Estimated by a model fitted to DFT

tetragonal CaWO4(001) with a cubic Gd2Ti2O7(100) overlayer was studied in estimated r2SCAN+rVV10, where its work of separation W_sep equals 1.21 J m-2.
Within estimated r2SCAN+rVV10, tetragonal Ti4O5(100) with a tetragonal NbP(101) overlayer is found to have a work of separation W_sep of 2.58 J m-2.